Surrogate-model predictions

Crystal, Symmetry, System, Method, "E_b (neutral pair from neutral constituents, isolated defects minus complex) [eV]"
quartz (silicon dioxide), #154, complex of substitutional Ag on the Si site and substitutional B on the Si site, estimated DFT-HSE06, 1.63